Estimated by a model fitted to DFT

estimated hybrid DFT (HSE06) run on diamond cubic Si [Fd-3m], complex of a Cu interstitial defect and a Li interstitial defect (Cu_i–Li_i) finished: pair binding energy (positive if bound) for (Cu_i-Li_i)^{••} from Cu_i^{•} + Li_i^{•} = -0.23 eV
estimated hybrid DFT (HSE06) run on wurtzite AlN [P6_3mc], complex of Ca on the Al site and a N self-interstitial (Ca_Al–N_i) (remark: shallow levels aren't counted) finished: (+1/+2) CTL below the CBM = 4.55 eV
surrogate hybrid DFT (HSE06) run on MgO [Fm-3m], Ba on Mg's site next to Ti on Mg's site (remark: shallow levels aren't counted) finished: (+1/+2) CTL below the CBM = 3.35 eV
ML-DFT (r2SCAN) run on rhombohedral LiO3Ta, Be hopping between interstitial positions, charge state +2 finished: migration barrier = 1.2 eV